# ML estimates for real and hypothetical materials

V/CdTe(001) metal-semiconductor junction by ML-r2SCAN → interface energy 0.66 J/m²
YNi/AlN(10-10) metal-semiconductor junction by ML-r2SCAN → interface energy 1.21 J/m²
ZrOs2 on GaN(000-1) by ML-r2SCAN → interface energy 0.46 J/m²
V3Pd/AlGaSb2(001) metal-semiconductor junction by ML-r2SCAN → interface energy 0.65 J/m²
LaZn4/CdSe(0001) metal-semiconductor junction by ML-r2SCAN → interface energy -1.06 J/m²
TaRh3 on ZnO(000-1) by ML-r2SCAN → interface energy 1.18 J/m²
Nb3Pb on CdZnTe2(001) by ML-r2SCAN → interface energy 0.61 J/m²
CaSi2/ZnS(110) metal-semiconductor junction by ML-r2SCAN → interface energy -1.10 J/m²
LaSi2/CdTe(001) metal-semiconductor junction by ML-r2SCAN → interface energy -0.60 J/m²
ReO3 on 4H-SiC(000-1) by ML-r2SCAN → interface energy -3.18 J/m²
Sc3In/GaN(0001) metal-semiconductor junction by ML-r2SCAN → interface energy -2.86 J/m²
TiB2/Si(110) metal-semiconductor junction, with segregated B by ML-r2SCAN → interface energy 1.66 J/m²